Surrogate-model predictions

| crystal | theory | remark | interfacial work of separation [J/m²] |
|---|---|---|---|
| cubic ScSe (100)/orthorhombic ZrPtGe (100) | ML-estimated r²SCAN+rVV10 | - | 2.15 |
| cubic GaSb (110)/tetragonal MgSiAs₂ (100) | ML-estimated r²SCAN+rVV10 | - | 0.87 |
| Pmmn Cu3Sn(100) on P3121 AlPO4(10-10) | ML-estimated r²SCAN+rVV10 | this method failed a lab check: work of separation | 0.52 |
| orthorhombic YGe (001)/rhombohedral Mo₃Te₄ (101̄1) | ML-estimated r²SCAN+rVV10 | - | 1.22 |
| Ir (111)/ZrN (110) interface | ML-estimated r²SCAN+rVV10 | this method has passed no lab check, and failed one on pairs that react | 3.93 |
| hexagonal Ti₂AlN (0001)/tetragonal NbGa₃ (112) | ML-estimated r²SCAN+rVV10 | - | 4.02 |
| Pm-3m Ni3Si(100) on Pnma IrGe(001) | ML-estimated r²SCAN+rVV10 | - | 3.86 |
| cubic ErAs (100)/cubic BaZrO₃ (100) | ML-estimated r²SCAN+rVV10 | this method failed a lab check: work of separation | 1.58 |
| tetragonal Nb₅Ge₃ (110)/tetragonal Nb₅Se₄ (110) | ML-estimated r²SCAN+rVV10 | - | 2.23 |
| Fm-3m Pt(100) on R-3m KHoS2(10-14) | ML-estimated r²SCAN+rVV10 | this method failed a lab check: work of separation | 1.82 |
| cubic NbN (100)/hexagonal LaZn₅ (112̄1) | ML-estimated r²SCAN+rVV10 | - | 1.72 |
| cubic ZnS (110)/trigonal Mg₃Nb₆O₁₁ (112̄0) | ML-estimated r²SCAN+rVV10 | - | 1.07 |